Be2HgSe4Zn [I-42m] by ML-r2SCAN and r2SCAN+rVV10 → electronic permittivity 6.93